Estimated by a model fitted to DFT

According to surrogate hybrid DFT (HSE06), the molybdenum-oxygen pair (Mo_Hf–O_Hf) in monoclinic HfO2 (P2_1/c, #14) has an E_bind ((Mo_Hf-O_Hf)^{-1} formed from Mo_Hf^{0} + O_Hf^{-1}, > 0 is attractive) of 1.01 eV.
According to surrogate hybrid DFT (HSE06), the silver-hydrogen pair (Ag_Al–H_i) in AlN has an E_bind ((Ag_Al-H_i)^{-1} formed from Ag_Al^{-2} + H_i^{+1}, > 0 is attractive) of 2.23 eV.
At the estimated hybrid DFT (HSE06) level, the aluminum-antimony pair (Al_Zr–Sb_Zr) in ordered Hf0.5Zr0.5O2 (Pc, #7) (ordered alloy) shows an E_bind ((Al_Zr-Sb_Zr)^{0} formed from Al_Zr^{-1} + Sb_Zr^{+1}, > 0 is attractive) of 0.37 eV.
According to ML-estimated hybrid DFT (HSE06), the copper-fluorine pair (Cu_i–F_i) in alpha-quartz O2Si (P3_221, #154) has an E_bind ((Cu_i-F_i)^{0} formed from Cu_i^{+1} + F_i^{-1}, > 0 is attractive) of 1.45 eV.
According to ML-hybrid DFT (HSE06), the barium-lithium pair (Ba_Zr–Li_Zr) in monoclinic O2Zr has an E_bind ((Ba_Zr-Li_Zr)^{-5} formed from Ba_Zr^{-2} + Li_Zr^{-3}, > 0 is attractive) of -0.46 eV.
According to ML-estimated hybrid DFT (HSE06), K on In's site next to N on O's site in bixbyite In2O3 (Ia-3) has an E_bind ((K_In-N_O)^{0} formed from K_In^{-2} + N_O^{+2}, > 0 is attractive) of 2.35 eV.
According to surrogate hybrid DFT (HSE06), the aluminum-hafnium pair (Al_Ga–Hf_Ga) in GaN has an E_bind (neutral defects, > 0 is attractive) of 0.02 eV.
According to surrogate hybrid DFT (HSE06), Fe on Zn's site next to Mo on Zn's site in wurtzite ZnO (P63mc) has an E_bind ((Fe_Zn-Mo_Zn)^{+4} formed from Fe_Zn^{+1} + Mo_Zn^{+3}, > 0 is attractive) of -1.16 eV.